1. Pt(111) on BeO(10−10) (wurtzite structure): ML-r2SCAN+rVV10 (remark: this method failed a lab check) reversible work per unit area to separate the interface into two free surfaces 0.79 J/m^2